These calculated values have been blurred a little, so none is exact.

With the approximate PBE0 functional, the transition level above valence band (0/-2) for the (N_O + Na_i) complex in quartz (SiO2) (P3_221) (remark: the host may rearrange around N_O–Na_i(-2); some electrons of N_O–Na_i(-2) may be the host's own) works out to 8.0 eV.
Going by approximate HSE06 hybrid DFT, the transition level above valence band (+1/0) for the (Y_Al + Vac_O) complex in alpha-Al2O3 (R-3c) should be 4.3 eV.
The value we adopt for the approximate r2SCAN with HSE06 band edges hole barrier of the 3C-SiC(100)–titanium monoselenide interface (remark: this method failed its lab check) is 1.90 eV.
Approximate PBE0 predicts the binding energy (positive if they attract) (C_B(-1) + O_N(-1) → C_B–O_N(-2)) for the (C_B + O_N) complex in h-BN (P6_3/mmc) to be 2.6 eV.
Here the unrelaxed work of separation for crystalline NbTiC2 on amorphous ZrO2 with 7 O/nm² between them (remark: a learned potential made the glass) is given by approximate r2SCAN meta-GGA as about 2.3 J/m².
The approximate PBE0 prediction for the transition level above valence band (-5/-7) of the (C_O + Ta_Hf) complex in ferroelectric orthorhombic HfO2 (remark: some electrons of C_O–Ta_Hf(-5) may be the host's own; C_O–Ta_Hf(-5) may not be converged; some electrons of C_O–Ta_Hf(-7) may be the host's own; C_O–Ta_Hf(-7) may not be converged) is 6.7 eV.
In approximate r2SCAN meta-GGA, the partition energy (inside Ge less inside Si) associated with Cu_i at the Ge/Si(111) heterointerface (1.95×10¹⁴ cm⁻²) (remark: another sort of site lies lower) is 0.70 eV.
The approximate HSE06 hybrid DFT binding energy (positive if they attract) (Fermi level at the valence band's top) for the (Al_Zn + Vac_Zn) complex in ZnO is about -0.2 eV.
